These calculated values have been blurred a little, so none is exact

At the approximate r2SCAN level, the 0 state of diffusing S interstitials in GaP [F-43m] (zinc-blende) shows a long-range migration barrier (in all three dimensions) of 0.46 eV.
At the approximate HSE06 level, the F_O-O_i complex in HfO2 [Pca21] (remark: F_O–O_i(-1) has rearranged away from the named sites) shows a Fermi-level-dependent binding energy at mid-gap of 1.08 eV.
According to approximate HSE06, In vacancy in bixbyite In2O3 (remark: v_In(+2) can rearrange into a lower defect; the host may rearrange around v_In(+2); the host may rearrange around v_In(+1)) has a (+2/+1) level measured from the valence band maximum of 0.17 eV.
At the approximate HSE06 level, a complex of substitutional phosphorus on the carbon sublattice and the silicon vacancy in 4H-SiC (remark: P_C–v_Si(0) can rearrange into a lower defect; P_C–v_Si(-1) can rearrange into a lower defect; P_C–v_Si can rearrange into a lower defect) shows a 0/-1 charge-state transition energy above the VBM of 1.65 eV.
At the approximate HSE06 level, Al substituting for Ti and the Na_Sr substitutional defect on neighbouring sites in antiferrodistortive SrTiO3 (remark: sensitive to the host's soft mode; the perfect host can distort, which the reference lacks; the host may rearrange around Al_Ti–Na_Sr(0)) shows a fixed-charge binding energy for Al_Ti(+1) + Na_Sr(-1) → Al_Ti–Na_Sr(0) of 0.59 eV.
At the approximate r2SCAN level, interstitially diffusing Ag with charge +1 in zinc-blende ZnS shows a rate-limiting migration barrier (in all three dimensions) of 0.65 eV.
At the approximate HSE06 level, a complex of Al replacing a Ga atom and a Be_Ga substitution in wurtzite GaN shows a pair binding energy at total charge -1 of -0.08 eV.
At the approximate HSE06 level, the Be_Ga-H_i pair in β-Ga2O3 shows a fixed-charge binding energy (q = 0) of 0.94 eV.
According to approximate HSE06, substitutional N on the S site paired with Re occupying one Mo site at nearest-neighbour distance in bulk 2H-MoS2 (remark: the donor level of Re_Mo is probably too deep) has a binding energy with pair and constituents neutral of 1.03 eV.
At the approximate HSE06 level, a complex of a Mg_In substitution and Se substituting for P in zinc-blende InP [F-43m] shows a binding energy in the neutral charge state of 2.64 eV.
According to approximate HSE06, the O vacancy paired with one P atom in place of a host Ge atom at nearest-neighbour distance in α-quartz GeO2 [P3121] (remark: P_Ge–v_O(+3) has rearranged away from the named sites; P_Ge–v_O(+3) may not be converged) has a fixed-charge binding energy (q = +3) of -1.22 eV.
According to approximate HSE06, the nearest-neighbour configuration of the Sc monovacancy and one Al atom in place of a host Sc atom in cubic Sc2O3 [Ia-3] (remark: the host may rearrange around Al_Sc–v_Sc(+1)) has a thermodynamic charge transition level (+1/0) from the valence band of 1.05 eV.
At the approximate HSE06 level, phosphorus migration by the interstitial mechanism in BAs [F-43m] (zinc-blende, charge +1) shows a diffusion barrier (in all three dimensions) of 1.34 eV.
At the approximate HSE06 level, a complex of a vacant oxygen site and a V_Si vacancy in α-quartz SiO2 shows a complex binding energy for total charge 0 of 4.95 eV.
At the approximate HSE06 level, one Sn atom in place of a host Ge atom in the first coordination shell of substitutional N on the Ge site in α-Ge shows a binding energy of the neutral pair of 0.6 eV.
According to approximate r2SCAN, the +1 state of interstitially diffusing Cu in LiTaO3 [R3c] (rhombohedral) has a migration barrier (within the (0 0 1) plane) of 0.7 eV.